Provenance: each value below was estimated by a machine-learned model emulating the named method, and none was calculated or measured. Some random noise has been added.

Method: ML-estimated r2SCAN; property: segregation energy (energy change on moving the dopant from inside the semiconductor to its most stable interface site); structure: substitutional In on the Si site at the Si(001) face beneath a layer of amorphous Y2O3 (remark: an idealized interface; a learned potential made the glass); value: -0.04 eV.
In ML-estimated r2SCAN, the segregation energy (energy change on moving the dopant from inside the semiconductor to its most stable interface site) associated with Mg at a site normally held by Ge at the interface of HfSi2 on Ge(110) (remark: an idealized interface) is -2.51 eV.
For the Cr_i defect where ScSi meets Ge(110) (remark: an idealized interface), the segregation energy expected from ML-estimated r2SCAN is -2.6 eV.
System: the Sb-on-Si substitution at the Pt/SiGe(001) interface (remark: an idealized interface); functional: ML-estimated r2SCAN; segregation energy: -1.1 eV.
In the case of an interface between Lu3Si5 (AlB2 type with ordered vacancies) and Ge(110) containing a single Te atom replacing Ge (remark: an idealized interface), the bulk-to-interface segregation energy from ML-estimated r2SCAN is -2.72 eV.
In this work, the interfacial segregation energy (energy at the preferred interface site, taking the semiconductor interior as zero) for the Na interstitial placed at the Pt2Si (ThH2 type)-on-Si(111) interface (remark: an idealized interface) at the ML-estimated r2SCAN level is -1.00 eV.
At the ML-estimated r2SCAN level, the interfacial dopant segregation energy for substitutional C on the Si site at an interface site in the Nb4N5/Si(001) stack (remark: an idealized interface) is -0.9 eV.
Next is one B atom in an interstitial position at the plane of contact between Hf5Ga3 (relaxed from COD 1523286) and Si(001) (remark: an idealized interface), where ML-estimated r2SCAN puts the minimum segregation energy (interface minus semiconductor interior, at the most favourable site) at about -3.1 eV.
With exchange and correlation described by ML-estimated r2SCAN, the segregation energy (dopant energy at the best interface site minus that inside the semiconductor) for an interstitial O atom at the plane of contact between C49-TiSi2 and SiGe(001) (remark: an idealized interface) is -1.3 eV.
The ML-estimated r2SCAN result for the dopant segregation energy of the Zn-on-Si substitution at the Cu (fcc)/Si(110) interface (remark: an idealized interface) is about -1.6 eV.
We report the ML-estimated r2SCAN interface segregation energy (lowest-energy interface site minus semiconductor bulk site) for a single Zr interstitial located at the Si(110)/ScSn2 (relaxed from COD 2003934) boundary (remark: an idealized interface) as -1.9 eV.
The ML-estimated r2SCAN interfacial dopant segregation energy for a single Mo interstitial sitting between the EuSi2 (ThSi2 type) film and the Si(001) surface (remark: an idealized interface) is -3.87 eV.
Turning to one W atom in an interstitial position at the interface of Si(110) with an overlayer of Mg (remark: an idealized interface), the ML-estimated r2SCAN dopant segregation energy (best interface site relative to the semiconductor interior, negative if the interface is preferred) amounts to -1.69 eV.
The minimum segregation energy (interface minus semiconductor interior, at the most favourable site) for a single C atom replacing Si sitting between the Sn film and the Si(001) surface (remark: an idealized interface), according to ML-estimated r2SCAN, is -0.1 eV.
Next is one Ag atom in an interstitial position located at the Si(001)/CaGe (CrB type) boundary (remark: an idealized interface), where ML-estimated r2SCAN puts the bulk-to-interface transfer energy (dopant energy at the best interface site minus that in the semiconductor) at -1.7 eV.
The ML-estimated r2SCAN value of the interfacial segregation energy for Ge occupying one Si site at an interface site in the Ni3B/Si(110) stack (remark: an idealized interface) is 0.0 eV.
With ML-estimated r2SCAN, the bulk-to-interface transfer energy (dopant energy at the best interface site minus that in the semiconductor) for an interstitial F atom where Sn meets Si(001) (remark: an idealized interface) is -1.2 eV.
